Properties predicted by machine learning for known or invented materials (not calculations)

We ran ML-DFT (r2SCAN) on In on top of H-terminated diamond (111) and found that its interface energy is -0.77 J/m².

When monolayer InSe on Fe(110) is calculated with ML-r2SCAN+rVV10, the unrelaxed work of separation is 2.31 J/m².

When Hf6Sc2Ge3Te6SeS [P31m] is calculated with ML-DFT (r2SCAN) (remark: without LO-TO splitting), the highest zone-center phonon frequency is 296 cm⁻¹.

When a neutral In monovacancy (V_In) in La₂In [P6₃/mmc] (In-rich limit) is calculated with ML-DFT (r2SCAN), the formation energy is 2.39 eV.

We ran ML-hybrid DFT (HSE06) on the (1 0 1) BiLiOS surface [P4/nmm] (from the bulk band edges) and found that its ionization potential is 4.89 eV.

We ran ML-RPBE on the (10-14) Ca₂PdP₂ surface [P6₃/mmc] and found that its adsorption energy of H by RPBE is -0.26 eV.

When the (1 1 0) Nb₄ON surface [Imma] is calculated with ML-DFT (r2SCAN), the work function is 3.78 eV.

When Al₀.₇₅Ga₀.₂₅P₀.₆₂₅Sb₀.₃₇₅/Al₀.₃₁₂₅Ga₀.₆₈₇₅As₀.₀₆₂₅P₀.₉₃₇₅ grown on InP(001) is calculated with ML-HSE06 with spin–orbit coupling (remark: this method failed a lab check), the hole barrier from the first layer into the second is 0.18 eV.